Surrogate-model predictions

We ran estimated r²SCAN+rVV10 on the PbI2(0001)/SnTe(111) interface and found that its work of separation is 0.2 J/m². We ran estimated r²SCAN+rVV10 on the TiSi2(010) [Fddd]/LaCu2(0001) interface and found that its work of separation is 2.9 J/m². We ran estimated r²SCAN+rVV10 on the FeSn(20-21)/CdP2(100) interface (remark: this method failed a lab check: work of separation) and found that its work of separation is 1.1 J/m². When P-6m2 WC(10-11) on I41/amd Sn(100) is calculated with estimated r²SCAN+rVV10, the work of separation is 2.6 J/m².